lanthanum chromium nitride (La2CrN3) (space group No. 64), N vacancy migration, path: the easiest | ML-r²SCAN on a learned potential's paths | diffusion barrier: 1.75 eV
magnesium aluminum gallium sulfide (MgAl4Ga6S16) (space group No. 1), diffusion of interstitial Mg, ion charge: 1, path: the easiest | ML-HSE06 on a learned potential's paths | diffusion barrier: 0.96 eV